Surrogate-model predictions

With estimated HSE06, we obtain for Sb on C's site next to interstitial F in 4H-SiC (space group P63mc) (remark: shallow levels aren't counted) a (+2/+1) charge transition level below the CBM of 2.62 eV.
With estimated r2SCAN, we obtain for N migration by the vacancy mechanism in HfO2 (space group Pca21) (polar orthorhombic, on O's site, paired with a vacancy of O, charge -1) a migration barrier of 2.86 eV.